Estimated by a model fitted to DFT

ML-predicted HSE06 predicts that C_Ga-Li_Ga in beta-Ga₂O₃ (space group C2/m) has a binding energy (positive if they attract) (C_Ga(+1) + Li_Ga(0) → C_Ga–Li_Ga(+1)) of 1.24 eV. ML-predicted r2SCAN predicts that diffusion of interstitial manganese in monoclinic HfO₂ (space group P2₁/c) (q=+1) has a migration barrier of 3.04 eV. estimated HSE06 gives Mn on C's site next to interstitial Na in 4H-SiC (space group P63mc) a binding energy (positive if they attract) (Fermi level at the conduction band's bottom) of 1.09 eV. ML-predicted HSE06 gives S_As-Asᵢ in zinc-blende GaAs (remark: shallow levels aren't counted) a transition level below conduction band (+2/+1) of 1.11 eV. ML-HSE06 predicts that Ba_In-Ti_In in bixbyite In₂O₃ (remark: shallow levels aren't counted) has a transition level above valence band (+1/0) of 0.57 eV. estimated HSE06 gives C on N's site next to P on Al's site in wurtzite AlN (space group P63mc) (remark: shallow levels aren't counted) a transition level above valence band (+1/-1) of 4.61 eV. ML-estimated HSE06 gives Ta_Ga-Te_As in CuAu-type In₀.₅Ga₀.₅As (an ordered alloy) a binding energy (positive if they attract) (Ta_Ga(0) + Te_As(+1) → Ta_Ga–Te_As(+1)) of 0.24 eV. estimated r2SCAN predicts that v_C-mediated Te_C diffusion in diamond-cubic C (space group Fd3̄m) (q=+1) has a migration barrier of 10.55 eV. ML-HSE06 predicts that Cl_O-Fᵢ in theta-Al₂O₃ (remark: shallow levels aren't counted) has a transition level below conduction band (+1/0) of 5.77 eV. ML-estimated HSE06 gives Al on Si's site next to As on N's site in beta-Si3N4 (space group P63/m) a binding energy (positive if they attract) (Al_Si(0) + As_N(+2) → Al_Si–As_N(+2)) of 1.65 eV.